Throughout this document, values are a machine-learned model's estimates of what the named functional would produce, not calculations or measurements. Some random noise has been added.

The ML-estimated HSE number for the binding energy of the complex (positive means attraction) for neutral pair from neutral constituents of Hf in an interstitial position neighboring Sc in an interstitial position in zinc blende SiGe (F-43m, cubic, ordered alloy) is 1.6 eV.
Method: ML-estimated HSE; property: vacancy-dopant cluster binding energy (amount by which the neutral cluster lies below all its isolated neutral parts); structure: a cluster of two Se and one Mg substituted next to a vacancy in Ge; value: 6.3 eV.
When one Ru atom in an interstitial position trapped by a vacancy decorated with three Ga on adjacent substitutional sites in α-Ge is treated with ML-estimated HSE, the trapping energy (energy released when the neutral cluster binds one more neutral interstitial) is 3.6 eV.
Using ML-estimated HSE, we find that the binding energy (positive if they attract) (between neutral defects) for Sn on Ge's site next to Sr on Si's site in zinc-blende SiGe (F-43m, an ordered alloy) is about 0.36 eV.
Within ML-estimated HSE, the interstitial trapping energy (energy before capture minus energy after, neutral charge states throughout) for a dopant-vacancy complex of composition SV in diamond cubic Si (Fd-3m, no. 227) with B at an interstitial site attached comes to 5.9 eV.
ML-estimated HSE predicts the complex binding energy (neutral defects, positive means attraction) for a Pd–Cu defect pair (Pd$_\text{Ge}$–Cu$_\text{Ge}$) in Ge to be 0.4 eV.
ML-estimated HSE association energy for neutral defects (> 0 is attractive) for a complex of Ta on the Si site and Pt on the Si site (TaSi–PtSi) in zinc-blende SiGe (chemically ordered alloy): 1.9 eV.
As for Ba on Si's site next to In on Si's site in diamond cubic Si (Fd-3m), the binding energy for neutral pair from neutral constituents (isolated defects minus complex) with ML-estimated HSE comes out at 0.9 eV.
Entry for Bi on Ge's site next to W on Ge's site in diamond-cubic Ge (Fd-3m): ML-estimated HSE binding energy Eb for neutral defects (isolated defects minus complex) = 0.83 eV.
The binding energy (positive if they attract) (between neutral defects) for the (Znᵢ + Niᵢ) complex in silicon-I, according to ML-estimated HSE, is about 0.7 eV.
We consider the dopant-decorated vacancy SiSn3V in Ge (germanium), for which the ML-estimated HSE cluster binding energy (isolated neutral vacancy and dopants minus the neutral cluster) is about 1.9 eV.
For a system consisting of one O atom in an interstitial position trapped by a vacancy whose nearest neighbours include four Sn in germanium, the ML-estimated HSE interstitial binding energy (relative to the existing neutral cluster and a distant neutral interstitial, positive if bound) is about 1.8 eV.
The predicted binding energy (neutral defects, positive means attraction) for a vacancy of Ge next to interstitial Co in zinc-blende SiGe (F-43m, an ordered alloy), using ML-estimated HSE, is 3.07 eV.
